Sb(0001) on top of LaScO₃(100) by ML-r2SCAN+rVV10 (remark: this method failed a lab check) → ideal work of separation 0.40 J/m^2
Fd-3m Si(100) on F-43m BeTe(110) by ML-r2SCAN+rVV10 with HSE06 band edges → VBO (Si relative to BeTe) 0.50 eV
InAs(100) with a V₃Pd overlayer by ML-r2SCAN with HSE06 band edges (remark: this method failed a lab check) → n-type Schottky barrier height -0.31 eV
Sb12FeO20 [I222] by ML-r2SCAN+U → average electron effective mass 2.08 mₑ
(213̄0) Al₂AgKTeP₄ surface [P6₃mc, no. 186] by ML-r2SCAN+rVV10 → ionisation energy 4.47 eV
Ge5Si11 [Cm], N on Ge's site by ML-DD-RSH-CAM (remark: further charges may be stable) → transition level ε(0/-1) measured from the VBM 0.69 eV
R3m InSe(0001) on C2/c CaIn4O7(100) by ML-r2SCAN+rVV10 with HSE06 band edges → VBO (InSe relative to CaIn₄O₇) 0.67 eV
Ag₃Pt₂Ba₈ [C2/m, no. 12] by ML-DFT-r2SCAN → estimated band gap 0.00 eV
a-Te₀.₅Ge₀.₃₁S₀.₁₄Ga₀.₀₅ by ML-r2SCAN+rVV10 (remark: a learned potential made the glass) → elastic modulus 24.0 GPa
GaN(101̄0) with a LaH₂ overlayer by ML-r2SCAN with HSE06 band edges (remark: this method failed a lab check) → n-type Schottky barrier height 0.82 eV
Ba₃S₂O₉ [C2/c, no. 15] by ML-DFT-HSE06 → static dielectric constant ε_0 12.2
Au3Cu on CdS(10-10) by ML-DFT-r2SCAN → interface energy 0.72 J/m^2
orthorhombic Sb₂S₃(100) grown on cubic Y₂O₃(110) by ML-r2SCAN+rVV10 (remark: this method failed a lab check) → ideal work of separation 0.68 J/m^2
Zr6Ir5Nb [P2/m] by ML-DFT-r2SCAN → estimated band gap 0.00 eV
a-Te₀.₉₁In₀.₀₅Y₀.₀₄ by ML-r2SCAN+rVV10 (remark: a learned potential made the glass) → elastic modulus 20.4 GPa
(001) MgNb₂Ti surface [P4/nmm, no. 129] by ML-DFT-r2SCAN → E_surf 0.83 J/m^2
WZr₃N₆ [Cmc2₁, no. 36], C substitutional on N (CN), in the growth that favours it most by ML-r2SCAN with HSE06 band edges (remark: further charges may be stable) → formation energy ΔE_f with the Fermi level at the center of the bandgap 2.13 eV
ZrGa2 on Si(111), with segregated Ag by ML-DFT-r2SCAN → interface energy 0.94 J/m^2
Re(0001) on LaGaO3(010) (orthorhombic perovskite structure) by ML-r2SCAN+rVV10 with HSE06 band edges → n-type Schottky barrier height 2.51 eV
Al₃Ni₄Ge [R3, no. 146] by ML-DFT-r2SCAN → ρ(300 K) 11.5 uOhm cm
a-Al₀.₆₇Sc₀.₁₈Mg₀.₁₅Ox by ML-DFT-HSE06 (remark: a learned potential made the glass) → estimated band gap (tail states included) 5.20 eV
4H SiC(112̄0) grown on cubic TiC(100), lattice match 2 by ML-r2SCAN+rVV10 (remark: this method failed a lab check) → ideal work of separation 3.24 J/m^2
amorphous aluminum strontium niobium oxynitride (Al₀.₄₈Sr₀.₄₁Nb₀.₁₁O₀.₇₆₂N₀.₄₂₉) by ML-r2SCAN with HSE06's shift (remark: a learned potential made the glass; this method failed a lab check) → estimated Tauc band gap 3.68 eV
a-Nb₀.₆₇Si₀.₃₃Ox by ML-DFT-r2SCAN (remark: a learned potential made the glass) → static dielectric constant 13.3
hexagonal CaIn₂P₂(0001) with a cubic YSe(100) overlayer, lattice match 2 by ML-r2SCAN+rVV10 with HSE06 band edges (remark: this method failed a lab check) → n-type Schottky barrier height 1.04 eV
TeSeO₄F₄ [P4/mmm, no. 123] by ML-r2SCAN+rVV10 → rigidity modulus 13.4 GPa
Cd0.0625Mg0.9375S/In0.3125Al0.6875As0.625P0.375 on GaAs(001) by ML-HSE06 + spin-orbit coupling (remark: this method failed a lab check) → VBO (Cd₀.₀₆₂₅Mg₀.₉₃₇₅S relative to In₀.₃₁₂₅Al₀.₆₈₇₅As₀.₆₂₅P₀.₃₇₅) -2.12 eV
Ni₂Ce₃Ge₇ [Cmmm, no. 65] by ML-DFT (LDA) → incompressibility 109 GPa
Pt₉Ni₁₀H₂ [R3̄m, no. 166] by ML-DFT-r2SCAN → formation energy -0.06 eV per atom
Ti3NiPt2Ga2Al [Amm2] by ML-DFT-r2SCAN → rigidity modulus 83 GPa
CaHgO2 [C2/c] by ML-DFT-r2SCAN → static dielectric constant ε_0 9.5
a-Si₀.₆₆K₀.₂₂Ge₀.₁₂Ox by ML-r2SCAN+rVV10 (remark: a learned potential made the glass) → formation energy per atom -2.73 eV per atom